At the ML-r²SCAN level, Ca3LaHf2As3 (P-6m2) shows a Drude plasma energy ħΩ_p of 2.13 eV. At the ML-r²SCAN level, Yb2PdGe6 (Amm2) shows a Drude plasma energy ħΩ_p of 3.71 eV. At the ML-r²SCAN level, Ba5Sr4Cd2Au9 (No. 119) shows a Drude plasma energy ħΩ_p of 2.64 eV. At the ML-r²SCAN level, Ba6PtZn2 (No. 14) shows a Drude plasma energy ħΩ_p of 1.44 eV. At the ML-r²SCAN level, Y5Ni2In4 (No. 55) shows a Drude plasma energy ħΩ_p of 2.91 eV. According to ML-r²SCAN, CuBe4Cd3Sn8P16 (I-4) has a Drude plasma energy ħΩ_p of 2.03 eV. At the ML-r²SCAN level, Ba2CaIn2N2 (No. 11) shows a r2SCAN plasma frequency of 2.35 eV. According to ML-r²SCAN, ZrNi4Cd (No. 216) has a Drude plasma energy ħΩ_p of 3.11 eV. According to ML-r²SCAN, Pt3Pd5 (No. 12) has a Drude plasma energy ħΩ_p of 5.77 eV. At the ML-r²SCAN level, Hf6CuAu5 (Cmmm) shows a Drude plasma energy ħΩ_p of 4.34 eV. According to ML-r2SCAN+rVV10, SrCa3Pd2 (No. 12) has a Drude plasma energy ħΩ_p of 2.64 eV. According to ML-r²SCAN, Mn6Fe6Co11Ge11 (Pmn21) has a Drude plasma energy ħΩ_p of 2.73 eV. At the ML-r²SCAN level, Sc2Co5C4 (Fmmm) shows a Drude plasma energy ħΩ_p of 2.84 eV. At the ML-r2SCAN, from the Fermi surface level, BaTi3In3B16 (No. 164) shows a mean free-carrier plasma frequency ωpl of 3.48 eV. According to ML-r²SCAN, MnAgAsO (No. 70) has a Drude plasma energy ħΩ_p of 3.06 eV. At the ML-r2SCAN, from the Fermi surface level, Ba2MgSn (No. 225) shows a mean free-carrier plasma frequency ωpl of 1.86 eV.